film of hexagonal C(0001) on cubic PbS(100) / ML-r2SCAN+rVV10 (remark: this method failed a lab check) / work of separation 0.34 J/m²
film of orthorhombic Nb2C(011) on cubic SiGe(110) / ML-r2SCAN+rVV10 (remark: this method failed a lab check) / work of separation 3.06 J/m²
film of rock-salt KI(100) on tetragonal TlInTe2(100) / ML-r2SCAN+rVV10 (remark: this method failed a lab check) / work of separation 0.19 J/m²
film of fcc Pt(111) on orthorhombic GeAsSe(001) / ML-r2SCAN+rVV10 (remark: this method failed a lab check) / work of separation 1.42 J/m²
film of hexagonal Co(0001) on trigonal La2O3(0001), coincidence cell 2 / ML-r2SCAN+rVV10 (remark: this method failed a lab check) / work of separation 1.28 J/m²
film of trigonal BaMg2Bi2(0001) on orthorhombic Si2CN4(100) / ML-r2SCAN+rVV10 (remark: this method failed a lab check) / work of separation 1.07 J/m²
film of tetragonal RbAlF4(001) on cubic SiGe(110) / ML-r2SCAN+rVV10 (remark: this method failed a lab check) / work of separation 0.12 J/m²
film of tetragonal Pd4Se(100) on trigonal CaMg2As2(10-11) / ML-r2SCAN+rVV10 (remark: this method failed a lab check) / work of separation 2.10 J/m²
film of D03 LaMg3(100) on rock-salt MgO(100) / ML-r2SCAN+rVV10 (remark: this method failed a lab check) / work of separation 0.70 J/m²
film of tetragonal Sn(101) on monoclinic YTaO4(001) / ML-r2SCAN+rVV10 (remark: this method failed a lab check) / work of separation 0.46 J/m²
P4/nmm WO3(001) on C2/c LaNbO4(010) / ML-r2SCAN+rVV10 (remark: this method failed a lab check) / work of separation 0.55 J/m²
film of cubic RuSi(110) on tetragonal CuGaS2(110) / ML-r2SCAN+rVV10 (remark: this method failed a lab check) / work of separation 1.47 J/m²
Fm-3m GeTe(110) on P-3m1 La2O3(0001) / ML-r2SCAN+rVV10 (remark: this method failed a lab check) / work of separation 0.56 J/m²
Pmn21 WTe2(001) on Pnma LaYO3(100) / ML-r2SCAN+rVV10 (remark: this method failed a lab check) / work of separation 0.37 J/m²
film of thortveitite-type In2Si2O7(010) on trigonal HfS2(0001) / ML-r2SCAN+rVV10 (remark: this method failed a lab check) / work of separation 0.45 J/m²
film of cubic BaSe(100) on monoclinic ScTaO4(110) / ML-r2SCAN+rVV10 (remark: this method failed a lab check) / work of separation 0.66 J/m²
film of orthorhombic Ca2SnO4(010) on monoclinic HfO2(10-1) / ML-r2SCAN+rVV10 (remark: this method failed a lab check) / work of separation 2.21 J/m²
film of anti-ThCr2Si2-type La2BiO2(101) on hexagonal WC(10-10) / ML-r2SCAN+rVV10 (remark: this method failed a lab check) / work of separation 1.74 J/m²
film of tetragonal CaMoO4(001) on orthorhombic K2PtS2(011) / ML-r2SCAN+rVV10 (remark: this method failed a lab check) / work of separation 0.42 J/m²
P213 PdGa(110) on P63/mmc BaNiO3(10-10) / ML-r2SCAN+rVV10 (remark: this method failed a lab check) / work of separation 1.14 J/m²
film of chalcopyrite AgAlTe2(101) on tetragonal CuGaSe2(110) / ML-r2SCAN+rVV10 (remark: this method failed a lab check) / work of separation 0.43 J/m²
P63/m Ti3Se4(11-20) on R-3c Cr2O3(0001) / ML-r2SCAN+rVV10 (remark: this method failed a lab check) / work of separation 0.87 J/m²
film of fcc Co(100) on rhombohedral SrCN2(01-12) / ML-r2SCAN+rVV10 (remark: this method failed a lab check) / work of separation 0.90 J/m²
film of tetragonal Sn(100) on orthorhombic InGaN2(010) [wurtzite (10-10)] / ML-r2SCAN+rVV10 (remark: this method failed a lab check) / work of separation 1.65 J/m²
Fm-3m CaF2(110) on Fm-3m RbI(100), fit 2 / ML-r2SCAN+rVV10 (remark: this method failed a lab check) / work of separation 0.28 J/m²
film of cubic YB6(111) on tetragonal Cu2ZnGeSe4(101) / ML-r2SCAN+rVV10 (remark: this method failed a lab check) / work of separation 0.93 J/m²
film of orthorhombic YF3(010) on Zn2Si(110) (Fm-3m) / ML-r2SCAN+rVV10 (remark: this method failed a lab check) / work of separation 0.40 J/m²
film of rock-salt KF(100) on hexagonal Co(10-11) / ML-r2SCAN+rVV10 (remark: this method failed a lab check) / work of separation 0.58 J/m²
film of tetragonal NbP(103) on rhombohedral KPrTe2(0001) / ML-r2SCAN+rVV10 (remark: this method failed a lab check) / work of separation 0.36 J/m²
film of body-centered tetragonal In(101) on hexagonal Yb3Si5(10-10) / ML-r2SCAN+rVV10 (remark: this method failed a lab check) / work of separation 1.44 J/m²
film of rhombohedral LiCoO2(0001) on cubic Lu2O3(110) / ML-r2SCAN+rVV10 (remark: this method failed a lab check) / work of separation 1.87 J/m²
film of hexagonal Hf5Ge3(10-10) on chalcopyrite CuBS2(110) / ML-r2SCAN+rVV10 (remark: this method failed a lab check) / work of separation 2.53 J/m²